Estimates, from a fitted model

For each compound: ML-estimated maximum zone-centre phonon frequency [cm⁻¹]; ML-estimated shear modulus μ [GPa]
ZrC0.328N0.492: 617 130
BaTi4Cu3O12: 743 100
SrYb2ZnO5: 673 63
TlI3 (C2/m): 154 5.6
AgLaO2: 573 26
H0.15Li0.85NO3: 1788 18
GdDyV4O13: 956 36
Ru2PbS6: 443 50
Sn(SO3)2: 1124 12
SrSmCoH2O5: 1945 51
NdIn3B4O12: 1325 53
Yb2Zn6Ga3 (P-62m): 228 37
Cl3Te2NO11: 1457 9
KCuBr3: 226 6.8
Ba2O3: 711 30
ZrHgBi12O21: 685 30
Fe3S2: 384 49
Cs0.86Li0.14Ru4O8: 762 49
Zn2Ge: 188 36
Cs3VO8: 914 10
Y2Zn4Te3O16: 792 67
CsInC2: 1568 12
Cs2OMn(SN)6 (Fm-3m): 1527 7.8
Sr4Gd2WO10: 750 58